Estimated by a model fitted to DFT

crystal	method	remark	work of separation [J/m²]
BaNiO3(10-10)/Ta2O5(100)	surrogate r2SCAN+rVV10	-	0.92
Pd3Te2(010)/Sn(100)	surrogate r2SCAN+rVV10	-	1.72
R-3m NaHoS2(10-11) on R-3m Tl2O(0001)	surrogate r2SCAN+rVV10	-	0.37
Al(001) on TiAl-ended Ti3AlC(001) (antiperovskite structure)	surrogate r2SCAN+rVV10	this method has passed no lab check, and failed one on pairs that react	2.49
ThTe(111)/Pt5Se4(001)	surrogate r2SCAN+rVV10	-	2.97
Ti3AlN(100)/CaCl2(100)	surrogate r2SCAN+rVV10	this method failed a lab check: work of separation	0.62
F-43m BeTe(110) on P41212 SiO2(100)	surrogate r2SCAN+rVV10	-	1.25
Ti3Ge(110)/ScAl3(111)	surrogate r2SCAN+rVV10	-	2.79
R-3m KSmS2(10-14) on Pnma LaYO3(001)	surrogate r2SCAN+rVV10	-	0.94
P63mc InN(10-10) on Pmc21 AlInN2(100) [wurtzite (11-20)]	surrogate r2SCAN+rVV10	-	1.99
ZnSnAs2(100)/hexagonal CuAlO2(10-10)	surrogate r2SCAN+rVV10	-	0.67
Rh(111)/LaBr3(10-10)	surrogate r2SCAN+rVV10	this method failed a lab check: work of separation	0.54
ThN(100)/ThNiSn(110)	surrogate r2SCAN+rVV10	this method failed a lab check: work of separation	1.79
Al3Sc(111) on Mg-ended MgB2(0001) (aluminium diboride structure)	surrogate r2SCAN+rVV10	this method has passed no lab check, and failed one on pairs that react	2.04
ZnTe(110)/BaHCl(001)	surrogate r2SCAN+rVV10	-	0.18
ZrSi2(001)/t-HfO2(100)	surrogate r2SCAN+rVV10	this method failed a lab check: work of separation	1.31
Cu3Au(111) on V-ended V2AlC(0001) (211 MAX structure)	surrogate r2SCAN+rVV10	this method has passed no lab check, and failed one on pairs that react	4.08
HfN(100)/SrAgP(10-14)	surrogate r2SCAN+rVV10	this method failed a lab check: work of separation	1.23
Cmcm BaPd(010) on P4/mbm Nb3Si2(100)	surrogate r2SCAN+rVV10	-	1.67
Gd3GaO6(110)/ScAlO3(001)	surrogate r2SCAN+rVV10	-	2.27
TiGe2(111)/Ru2Si(001)	surrogate r2SCAN+rVV10	-	3.66
SrH2(100)/Cd2GeAs4(001)	surrogate r2SCAN+rVV10	-	0.82
IrGe(011)/Sr(10-10)	surrogate r2SCAN+rVV10	-	2.46
CuGaS2(110)/AlP(110)	surrogate r2SCAN+rVV10	-	1.83
MgPd(110)/Sr2NI(10-14)	surrogate r2SCAN+rVV10	this method failed a lab check: work of separation	0.95
CuAl2(101)/YH2(110)	surrogate r2SCAN+rVV10	-	1.66
BaAgP(0001)/ZnF2(100)	surrogate r2SCAN+rVV10	-	0.61
I4/m Hf5Te4(110) on P-421c Pd4S(100)	surrogate r2SCAN+rVV10	-	2.49
Ni(001) on LiCl(001) (rock salt structure)	surrogate r2SCAN+rVV10	this method failed a lab check: a work of adhesion's change between two substrates	0.61
CaS(100)/cubic ZnS(100)	surrogate r2SCAN+rVV10	-	0.6
CsBr(110)/Na3OCl(110)	surrogate r2SCAN+rVV10	-	0.55
Ta(111)/Th2N2Te(101)	surrogate r2SCAN+rVV10	this method failed a lab check: work of separation	2.02